According to ML-r2SCAN, the (10-11) surface of BaTe2O6 (P-31m) (from the bulk band edges) has a valence band maximum below the vacuum level of 5.96 eV.
According to ML-r²SCAN+rVV10, the (110) surface of CdAlAsSe (Pmn21) (from the bulk band edges) has a valence band maximum below the vacuum level of 5.62 eV.